| Compound | Functional | Remark | Work of separation [J/m²] |
|---|---|---|---|
| film of orthorhombic YSi (010) on orthorhombic MgGeN2 (010) | ML-r2SCAN+rVV10 | this method failed a lab check | 1.98 |